Surrogate-model predictions

| Crystal | Space group | System | Method | Remark | Result |
|---|---|---|---|---|---|
| monoclinic HfO2 | P21/c | N on the O sublattice and substitutional Sn on the Hf site on neighbouring sites | estimated HSE06 | - | defect-pair binding energy for N_O(+5) + Sn_Hf(0) → N_O–Sn_Hf(+5) 0.4 eV |
| β-SiC | - | Be on the C site next to a Cl atom at an interstitial site | estimated HSE06 | - | binding energy (positive if they attract) (Be_C(+1) + Cl_i(+1) → Be_C–Cl_i(+2)) 2.01 eV |
| α-Al2O3 | R-3c | nearest-neighbor pair of an extra, interstitial O atom and Sn at an Al site | ML-predicted HSE06 | shallow levels aren't counted | transition level above valence band (-1/-3) 6.43 eV |
| α-quartz SiO2 | P3221 | extra Be atom between lattice sites in the first coordination shell of substitutional Li on the Si site | ML-estimated HSE06 | shallow levels aren't counted | -1/-3 level below the conduction band minimum 0.99 eV |
| zinc-blende GaAs | - | Be on Ga's site next to interstitial F | ML-HSE06 | - | binding energy (positive if they attract) (Be_Ga(-1) + F_i(+1) → Be_Ga–F_i(0)) 0.7 eV |
| silicon | - | complex of a missing silicon atom and a chromium atom at an interstitial site | ML-HSE06 | - | binding energy of the neutral pair 2.87 eV |
| LaAlO3 | - | mobile interstitial Ta in charge state +2, rhombohedral | ML-estimated HSE06 | - | migration enthalpy 2.49 eV |
| HfZrO4 | Pc | As on O's site next to Mn on Zr's site, an ordered alloy | ML-estimated HSE06 | shallow levels aren't counted | thermodynamic +2/+1 level above the valence band 2.48 eV |
| InP | - | Mo atom at an interstitial site [+1], zinc-blende | ML-predicted r2SCAN | - | rate-limiting migration barrier 1.04 eV |
| cubic Y2O3 | Ia-3 | first-neighbour pair formed by a single C interstitial and an extra Be atom between lattice sites | surrogate HSE06 | - | binding energy (attraction positive) for Be_i(+2) + C_i(+4) → Be_i–C_i(+6) -1.86 eV |
| 2H-AlN | - | complex of scandium in place of one aluminum atom and tantalum substituting for aluminum | ML-estimated HSE06 | - | complex binding energy with E_F at the conduction band's bottom 0.64 eV |
| wurtzite ZnO | P63mc | C_i-H_i complex | ML-predicted HSE06 | - | charge-conserving binding energy for C_i(+2) + H_i(+1) → C_i–H_i(+3) -0.73 eV |
| wurtzite GaN | - | Cl on N's site next to interstitial K | ML-predicted HSE06 | - | energy lowering upon pairing, Cl_N(+2) + K_i(+1) → Cl_N–K_i(+3) -0.89 eV |
| diamond-cubic Ge | Fd-3m | La in place of one Ge atom paired with Sn substituting for Ge | surrogate HSE06 | - | binding energy of the complex formed via La_Ge(+1) + Sn_Ge(0) → La_Ge–Sn_Ge(+1) 0.25 eV |
| monoclinic ZrO2 | P21/c | F_i defect and the Cd-on-Zr substitution side by side | estimated HSE06 | - | reaction energy gain for Cd_Zr(-2) + F_i(-1) → Cd_Zr–F_i(-3) -0.06 eV |
| quartz-type GeO2 | - | interstitial Ge atom directly beside the C_O substitutional defect | surrogate HSE06 | shallow levels aren't counted | +3/+2 charge-state transition energy above the VBM 0.85 eV |
| GaSb | - | interstitial N atoms, q = -2, zinc-blende | surrogate r2SCAN | - | hopping barrier for long-range diffusion 1.09 eV |
| zinc-blende AlAs | - | O interstitial, q = 0 | ML-estimated r2SCAN | - | migration barrier 2.06 eV |
| monoclinic Ga2O3 | - | C_O-Na_i pair | estimated HSE06 | - | pair binding energy (C_O(+4) + Na_i(+1) → C_O–Na_i(+5)) -1.52 eV |
| zinc-blende SiGe | F-43m | Al on Ge's site next to Ga on Si's site, an ordered alloy | ML-predicted HSE06 | shallow levels aren't counted | transition level above valence band (0/-1) 0.12 eV |
| wurtzite BeO | P63mc | I substituting for O in the first coordination shell of As on the Be sublattice | ML-predicted HSE06 | shallow levels aren't counted | energy of the 0/-1 transition above the valence band top 7.54 eV |
| hexagonal La2O3 | - | Li on the La sublattice in the first coordination shell of N substituting for O | ML-HSE06 | shallow levels aren't counted | transition level above valence band (+1/0) 2.3 eV |
| bixbyite In2O3 | - | titanium atom occupying an indium site next to a manganese atom at an interstitial site | surrogate HSE06 | - | fixed-charge binding energy (q = +2) -0.07 eV |